Estimated by a model fitted to DFT

compound & method & remark & result \\
\hline
Cmcm TiSi2(001) on Immm K2PtS2(011) & surrogate r2SCAN+rVV10 & this method failed a lab check: work of separation & work of separation per unit area 0.5 J/m2 \\
cubic Sr₃SnO(110)/cubic Ag(111) junction & surrogate r2SCAN+rVV10 & - & work of separation per unit area 1 J/m2 \\
tetragonal NbTe₄(100)/trigonal SrMg₂N₂(0001) junction & surrogate r2SCAN+rVV10 & this method failed a lab check: work of separation & work of separation per unit area 0.6 J/m2 \\
cubic KZnF₃(100)/cubic UO₃(100) junction & surrogate r2SCAN+rVV10 & - & work of separation per unit area 1 J/m2 \\
hexagonal SrPd₅(0001)/orthorhombic Co₂Si(001) junction & surrogate r2SCAN+rVV10 & - & work of separation per unit area 3.9 J/m2 \\
Ce(001)/Li₂SiO₃(100) & surrogate r2SCAN+rVV10 & this method failed a lab check: a work of adhesion's change between two substrates & interface separation energy 0.9 J/m2 \\
hexagonal NbN(101̄0)/tetragonal In(101) junction & surrogate r2SCAN+rVV10 & - & work of separation per unit area 1.1 J/m2 \\
orthorhombic Cr₃C₂(001)/hexagonal Ni₃N(0001) junction & surrogate r2SCAN+rVV10 & - & work of separation per unit area 4.7 J/m2 \\
Im-3m Fe(100) on Fm-3m GeTe(100) & surrogate r2SCAN+rVV10 & this method failed a lab check: work of separation & work of separation per unit area 2.9 J/m2 \\
orthorhombic Y₃Ge₅(011)/cubic Co₃O₄(100) junction & surrogate r2SCAN+rVV10 & this method failed a lab check: work of separation & work of separation per unit area 3.9 J/m2 \\
hexagonal WC(101̄1)/orthorhombic Y₄C₅(010) junction & surrogate r2SCAN+rVV10 & - & work of separation per unit area 4.6 J/m2 \\
tetragonal TiAl₃(001)/cubic YSe(100) junction & surrogate r2SCAN+rVV10 & - & work of separation per unit area 1.6 J/m2 \\